Machine-learning estimates, not calculations

Formula & Method & Remark & Ideal work of separation [J m-2] \\
\hline
TiSe$_2$(0001) grown on FeCo(110) & surrogate r2SCAN+rVV10 & - & 1.46 \\
Zn(0001)/GeO$_2$(101) (rutile structure) & surrogate r2SCAN+rVV10 & this method failed a lab check: a work of adhesion's change between two substrates & 1.03 \\
PtSi(101) grown on CuAu(110) & surrogate r2SCAN+rVV10 & - & 2.77 \\
La(001)/Y$_2$SiO$_5$(001) (X2 oxyorthosilicate structure) & surrogate r2SCAN+rVV10 & this method failed a lab check: a work of adhesion's change between two substrates & 1.38 \\
rhombohedral Ga$_2$O$_3$(01$\bar{1}$2) grown on BaF$_2$(110) & surrogate r2SCAN+rVV10 & - & 0.89 \\
MgSe$_2$(100) grown on BaZrO$_3$(100) & surrogate r2SCAN+rVV10 & - & 0.67 \\
HfSe$_3$(001) grown on Cu$_2$GeS$_3$(010) & surrogate r2SCAN+rVV10 & - & 0.38 \\
Nb$_3$Sn(110) grown on Sc$_3$InN(110) & surrogate r2SCAN+rVV10 & - & 2.99 \\